| Compound | Theory | Remark | Barrier height for holes going from the film to the substrate [eV] |
|---|---|---|---|
| Fm-3m SrO(100) on P3121 GeO2(10-11) | ML-r2SCAN+rVV10 with HSE06 band edges | - | 2.0 |
| lithium chloride (100) on an indium nitride (10-10) substrate, fit 2 | ML-r2SCAN+rVV10 with HSE06 band edges | - | -2.1 |
| R-3m KPrO2(0001) on F-43m GaAs(110) | ML-r2SCAN+rVV10 with HSE06 band edges | 4f levels left out | 0.5 |
| magnesium cyanamide (01-12) on a SeC(0001) [P63/mmc] substrate | ML-r2SCAN+rVV10 with HSE06 band edges | - | -0.4 |
| Pnma LaAsTe(001) on Fm-3m SrS(100) | ML-r2SCAN+rVV10 with HSE06 band edges | - | 2.0 |
| yttrium orthosilicate (11-1) on a Te3SeO8(001) substrate | ML-r2SCAN+rVV10 with HSE06 band edges | - | -0.5 |
| zinc selenide (110) on a magnesium bismuthate (101) substrate | ML-r2SCAN+rVV10 with HSE06 band edges | - | 1.2 |
| Cu2ZnSiTe4(110) on a TiNb3O6(11-20) substrate | ML-r2SCAN+rVV10 with HSE06 band edges | - | 0.6 |
| tin dioxide (110) on a copper indium diselenide (110) substrate | ML-r2SCAN+rVV10 with HSE06 band edges | - | -2.6 |
| RbLaSe2(10-14) on a Ba5Sb4(001) substrate, fit 2 | ML-r2SCAN+rVV10 with HSE06 band edges | - | -2.1 |
| F-43m TiPtSn(100) on F-43m CuI(100) | ML-r2SCAN+rVV10 with HSE06 band edges | - | 0.4 |
| barium selenide (100) on a copper indium sulfide (110) substrate, fit 2 | ML-r2SCAN+rVV10 with HSE06 band edges | - | -0.6 |
| Cu2ZnGeTe4(001) on a cubic lead titanate (100) substrate | ML-r2SCAN+rVV10 with HSE06 band edges | - | 1.6 |
| Cu2CdSnTe4(001) on a BaHfN2(001) substrate | ML-r2SCAN+rVV10 with HSE06 band edges | - | 0.0 |
| TlErS2(0001) on a cubic zirconia(111) substrate | ML-r2SCAN+rVV10 with HSE06 band edges | 4f levels left out | 3.8 |
| indium oxyfluoride (101) on a scandium tantalate (110) substrate | ML-r2SCAN+rVV10 with HSE06 band edges | - | -0.3 |
| Fd-3m ZnCr2O4(100) on Pm-3m BaSnO3(110) | ML-r2SCAN+rVV10 with HSE06 band edges | - | 1.0 |
| R-3m Ba3V2O8(01-12) on F-43m AlSb(110) | ML-r2SCAN+rVV10 with HSE06 band edges | - | -3.9 |
| BiGaO3(100) on a lanthanum(III) selenide (0001) [R-3m] substrate | ML-r2SCAN+rVV10 with HSE06 band edges | - | -0.8 |
| zinc tin phosphide (101) on an yttrium orthosilicate (10-1) substrate | ML-r2SCAN+rVV10 with HSE06 band edges | - | 3.2 |
| F-43m TiPtGe(100) on I4/mmm Sr2TiO4(001) | ML-r2SCAN+rVV10 with HSE06 band edges | - | 2.9 |
| Ba2ZnSb2(110) on an AgScSe2(0001) substrate | ML-r2SCAN+rVV10 with HSE06 band edges | - | 0.9 |
| rubidium germanium iodide (100) on a lead zirconate (001) substrate | ML-r2SCAN+rVV10 with HSE06 band edges | - | 2.6 |
| praseodymium aluminate (01-12) on a copper indium sulfide (110) substrate | ML-r2SCAN+rVV10 with HSE06 band edges | 4f levels left out | -1.9 |